Mg29.8Si14.7O48.3N7.2 glass
functional: ML-r²SCAN+rVV10
remark: a learned potential made the glass
E: 122 GPa

In17.6P10.7Si6.2O65.5 glass
functional: ML-r²SCAN+rVV10
remark: a learned potential made the glass
volumetric mass density: 4.60 g/cc

La9Y3Ga4S24 (Cmc21), (110) surface
functional: ML-r²SCAN+rVV10
IP: 5.51 eV

rhombohedral ordered In0.5Ga0.5P (R3m), Sn incorporated on the In sublattice (Sn_In)
functional: ML-HSE
remark: further charges may be stable
acceptor ionization energy (0/-1): 1.78 eV

monoclinic K3Ac2BiSe6 (C2/m)
functional: ML-HSE
predicted energy band gap: 3.34 eV

cubic TaP2O7 (Pa-3)
functional: ML-r²SCAN
CBM effective mass: 2.32 m0

hexagonal CdInAlSe4 (P63mc)
functional: ML-HSE
predicted energy band gap: 1.42 eV

monoclinic Zr3MgAl3 (C2/m)
functional: ML-r²SCAN
formation enthalpy: -0.38 eV atom⁻¹

orthorhombic Rb4Ca3H10 (Cmce)
functional: ML-r²SCAN
bulk modulus B0: 21.4 GPa

La0.5Bi0.5AlO3/CaGeO3 on LaLuO3(001)
functional: an ML model of a dielectric-dependent hybrid+SOC
remark: this method failed a lab check
conduction band discontinuity ΔEc (positive if higher in CaGeO3): -1.22 eV

crystalline Hf3TaN4 on amorphous ZrO2
functional: ML-r²SCAN
remark: a learned potential made the glass
work of separation W_sep without relaxation: 1.61 J/m2

(010) orthorhombic Pt7IrO16 surface (Immm)
functional: ML-RPBE
ΔE_O (RPBE): 2.56 eV

amorphous SiO2/HfO2 with an oxide layer of 50% Ga and 50% Tb
functional: ML-r²SCAN
remark: a learned potential made the glass; this method failed a lab check; the HfO2 is largely crystalline
threshold voltage shift: -0.190 V

cubic trizirconium tetranitride (Zr3N4) (I-43d), vanadium incorporated on the Zr sublattice
functional: ML-HSE
remark: further charges may be stable
acceptor ionization energy (0/-1): 0.79 eV

tetragonal BaCa2ScMn (P4/mmm)
functional: ML-r²SCAN
plasma frequency ωp: 2.08 eV

tetragonal ordered Sr2Ge0.5Sn0.5 (P4/n)
functional: ML-r²SCAN
remark: without LO-TO splitting
highest phonon wavenumber at q = 0 (without LO–TO splitting): 156 cm-1

amorphous Al65Si19Rh16 oxide
functional: an ML model of a learned potential
volumetric mass density: 3.03 g/cc

Sr-terminated SrSnO3 (010) with a K (110) overlayer
functional: ML-r²SCAN+rVV10 with HSE06 band edges
n-type barrier height: 0.01 eV

Fm-3m RbCl(100) on P21/m TiS3(001)
functional: ML-r²SCAN+rVV10
remark: this method failed a lab check
ideal work of separation (W_sep): 0.22 J/m2

Y2WSe4 (Fd-3m), neutral Se vacancy, Se-rich
functional: ML-r²SCAN
E_form: 3.74 eV

(0001) trigonal ScBeAlC2 surface (P3m1), from the bulk band edges
functional: ML-HSE
IP: 3.61 eV

monoclinic CdGe6Te7 (Cm)
functional: ML-r²SCAN+rVV10
predicted energy band gap: 0.47 eV

Al23Ca21.2O55.8 glass
functional: ML-r²SCAN+rVV10
remark: a learned potential made the glass
E: 93 GPa

hexagonal Ti6CoGe2 (P-62m)
functional: ML-r²SCAN
plasma frequency ωp: 2.76 eV